Formula  Method  Remark  Modulus of elasticity [GPa]
amorphous In2Ge3Se5  ML-r2SCAN+rVV10  a learned potential made the glass  34.0
amorphous Zn41Ga26As21Mg12 oxide  ML-r2SCAN+rVV10  a learned potential made the glass  89
amorphous Zr31.2Te3.9O54.5N10.4  ML-r2SCAN+rVV10  a learned potential made the glass  131
amorphous Hf-Li-O (cation ratio Hf:Li = 75:25)  ML-r2SCAN+rVV10  a learned potential made the glass  135
amorphous barium-tellurium-sulfur (34 at.% Ba, 26 at.% Te and 40 at.% S)  ML-r2SCAN+rVV10  a learned potential made the glass  26.8
amorphous zirconium-iron-titanium-indium (65 at.% Zr, 13 at.% Fe, 11 at.% Ti and 11 at.% In)  ML-r2SCAN meta-GGA  a learned potential made the glass; the modulus is about 15% above a fully relaxed glass's  70
amorphous Sn69Ge20Sb11 oxide  ML-r2SCAN+rVV10  a learned potential made the glass  110
amorphous Sn-Al-Zn-O (cation ratio Sn:Al:Zn = 52:35:13)  ML-r2SCAN+rVV10  a learned potential made the glass  139
amorphous Ga75Zn25 oxide  ML-r2SCAN+rVV10  a learned potential made the glass  105
amorphous (Al0.96Bi0.04)2O3  ML-r2SCAN+rVV10  a learned potential made the glass  158
amorphous Al48Zr40Hf12 oxide  ML-r2SCAN+rVV10  a learned potential made the glass  147
amorphous aluminum-tellurium-selenium (27 at.% Al, 60 at.% Te and 13 at.% Se)  ML-r2SCAN+rVV10  a learned potential made the glass  22.9
amorphous La-W-Ge-O (cation ratio La:W:Ge = 57:22:21)  ML-r2SCAN+rVV10  a learned potential made the glass  66
amorphous Ba-Si-O (cation ratio Ba:Si = 56:44)  ML-r2SCAN+rVV10  a learned potential made the glass  50.0
amorphous Si-B-W-O (cation ratio Si:B:W = 64:22:14)  ML-r2SCAN+rVV10  a learned potential made the glass  47.2
amorphous Sr-doped Al2O3 (11 cation % Sr)  ML-r2SCAN+rVV10  a learned potential made the glass  132
amorphous Si38La29Hf25Zr8 oxide  ML-r2SCAN+rVV10  a learned potential made the glass  90
amorphous germanium-selenium-sulfur (32 at.% Ge, 32 at.% Se and 36 at.% S)  ML-r2SCAN+rVV10  a learned potential made the glass  15.0
amorphous Si-Bi-Pb-O (cation ratio Si:Bi:Pb = 47:42:11)  ML-r2SCAN+rVV10  a learned potential made the glass  52.1
amorphous Ti26.2Mg16.8O32.5N24.5  ML-r2SCAN+rVV10  a learned potential made the glass  143
amorphous arsenic-tellurium-selenium (24 at.% As, 18 at.% Te and 58 at.% Se)  ML-r2SCAN+rVV10  a learned potential made the glass  15.2
amorphous Al-La-Si-Hf-O (cation ratio Al:La:Si:Hf = 56:23:11:10)  ML-r2SCAN+rVV10  a learned potential made the glass  109
amorphous Zn78Ga11Ge11 oxide  ML-r2SCAN+rVV10  a learned potential made the glass  88
amorphous nickel-iron-tantalum-boron (51 at.% Ni, 24 at.% Fe, 3 at.% Ta and 22 at.% B)  ML-r2SCAN meta-GGA  a learned potential made the glass; the modulus is about 15% above a fully relaxed glass's  153